Calculated results with some random noise added

Calculations on a nearest-neighbor As_Si–V_Si pair in diamond cubic elemental silicon with approximate HSE06 hybrid DFT (remark: the host may rearrange around v_Si(-2)) yield an E_bind for (As_Si-V_Si)¹⁻ from As_Si¹⁺ + V_Si²⁻ (positive if bound) of 1.7 eV.
With approximate HSE06 hybrid DFT, we obtain for a nearest-neighbor Ga_Al–O_i pair in α-aluminum(III) oxide (R-3c) an E_bind for neutral defects (positive if bound) of -0.34 eV.
Calculations on Mg on Hf's site next to a vacancy of O in monoclinic HfO2 (P21/c) with approximate HSE06 hybrid DFT yield an E_bind for EF at the CBM (positive if bound) of -0.26 eV.
With approximate HSE06 hybrid DFT, we obtain for C on N's site next to interstitial H in β-Si3N4 (P63/m) an E_bind for (C_N-H_i)²⁺ from C_N¹⁺ + H_i¹⁺ (positive if bound) of -1.42 eV.
With approximate HSE06 hybrid DFT, we obtain for C on N's site next to Si on Ga's site in wurtzite GaN (P63mc) an E_bind for neutral defects (positive if bound) of 2.61 eV.